compound; space group; method; remark; result
monoclinic TiV3O8; P2/m, #10; ML-r2SCAN+U; -; shear modulus 96 GPa
36.1In2O3-27.9Ta2O5-36.1HfO2 glass (mol%); -; ML-r2SCAN+rVV10; a learned potential made the glass; density 7.93 g/cm³